# Learned estimates of DFT results for real and hypothetical materials (not calculations)

Crystal, Space group, System, Method, Remark, Result
AuPdSr2As2, P-6m2, -, ML-r2SCAN, -, plasma frequency ωp 3.69 eV
Tl5V6, Immm, -, ML-r2SCAN, -, bulk modulus B0 68 GPa
Y6Mo5O20(BO4), P-1, -, ML-r2SCAN, -, G-modulus 57 GPa
Zn2GaP4Ir2NO12, Pca21, -, ML-GW (G₀W₀@r2SCAN), -, predicted energy band gap 4.18 eV
K3SbO4, C2/c, O vacancy defect (Vac_O), ML-r2SCAN with HSE06 band edges, further charges may be stable, donor level (+/0) above Ev 1.78 eV
largely disordered IrTi/SiO2, -, -, ML-r2SCAN, a learned potential made the glass, unrelaxed interfacial separation energy per unit area 2.87 J/m^2
NaCa2AlSe4, Pmn21, Au on Se's site, ML-HSE06, further charges may be stable, acceptor level (0/-) above Ev 2.12 eV
ordered Ga0.75In0.25N, I4/m, N vacancy defect (Vac_N), ML-DD-RSH-CAM, further charges may be stable, donor level (+/0) above Ev 2.47 eV
Cu2Ta, I41/amd, -, ML-r2SCAN, -, bulk resistivity at room temperature 17.2 μΩ cm
UBa2LiTe5 (0 1 0) surface, Cmc21, -, ML-r2SCAN, -, surface formation energy 0.28 J/m^2
Na2Ga2Br3ClF4, Pc, -, ML-r2SCAN, -, "average lattice thermal conductivity κL at 300 K without isotope scattering (Boltzmann transport equation, r2SCAN) 0.67 W/m·K"
Th2Ru3CoSi4, P4/nmm, (100) surface, ML-r2SCAN, -, E_vac − EF 4.05 eV